formula; space group; functional; remark; ω_max(Γ) [cm^-1]
TlIn7Te8Se4; P1; ML-r²SCAN+rVV10; without LO-TO splitting; 215
MnP3O9; Pccn; ML-r²SCAN+U; without LO-TO splitting; 1334
GaPTe2S2; P222; ML-r²SCAN+rVV10; without LO-TO splitting; 488
AgSbTeSe; P3m1; ML-r²SCAN+rVV10; without LO-TO splitting; 183
rubidium holmium sulfide (RbHoS2); R-3m; ML-r²SCAN+rVV10; without LO-TO splitting; 280
MgGa2GeP4; I-42m; ML-r2SCAN; without LO-TO splitting; 399
magnesium tantalum oxide (MgTa2O6); Pbcn; ML-HSE06; without LO-TO splitting; 912
CaBi6IrPb2Cl16; P-1; ML-r²SCAN+rVV10; without LO-TO splitting; 280
Mg2Be2AlSn4As15; P2_1; ML-r2SCAN; without LO-TO splitting; 449
Zn2Be2Se3S; C2; ML-r2SCAN; without LO-TO splitting; 534
bismuth magnesium sulfide (Bi4MgS7); C2/m; ML-r²SCAN+rVV10; without LO-TO splitting; 321
rubidium iron selenide (RbFeSe2); C2/c; ML-r²SCAN+rVV10; without LO-TO splitting; 304
Ba2SrLu3Cl5F10; Cm; ML-r²SCAN+U; without LO-TO splitting; 466
GaIn2As3; Cc; ML-r2SCAN; without LO-TO splitting; 248
CaTi5Ni3W2O19; Im-3; ML-r²SCAN+U; without LO-TO splitting; 815
lithium telluride (LiTe2); Pa-3; ML-r2SCAN; without LO-TO splitting; 224
NbOBr3; P2_1/c; ML-r²SCAN+U+rVV10; without LO-TO splitting; 759
ruthenium germanide (RuGe2); I4/mcm; ML-r2SCAN; without LO-TO splitting; 264
ZnVOF5; P-1; ML-r²SCAN+U; without LO-TO splitting; 1004
Ac3LaTe2Se6; P3m1; ML-r²SCAN+rVV10; without LO-TO splitting; 181
Zn4P3S4; P-1; ML-r2SCAN; without LO-TO splitting; 508
Rb2TiF6; Pmm2; ML-r2SCAN; without LO-TO splitting; 637
calcium nickel palladium oxide (CaNiPd3O8); R-3m; ML-r²SCAN+U; without LO-TO splitting; 585
Ra3Cr6Ag3SbS16; P-1; ML-r2SCAN; without LO-TO splitting; 372
CaMgF4; P4/mmm; ML-r²SCAN+rVV10; without LO-TO splitting; 476
La2LuV3O12; C2/c; ML-r2SCAN; without LO-TO splitting; 911
barium tantalum iridium oxide (Ba2Ta4Ir3O18); C2/m; ML-r2SCAN; without LO-TO splitting; 857
neodymium rhodium oxide (NdRhO3); Pnma; ML-r2SCAN; without LO-TO splitting; 608
cadmium mercury telluride (Cd2HgTe3); Cc; ML-HSEsol; without LO-TO splitting; 156
double perovskite La2ZnIrO6; -; ML-r2SCAN; without LO-TO splitting; 654
Mg4Sc5Ti3S16; R-3m; ML-r2SCAN; without LO-TO splitting; 392
MnVCr6Ga6O26; C2/c; ML-r²SCAN+U; without LO-TO splitting; 807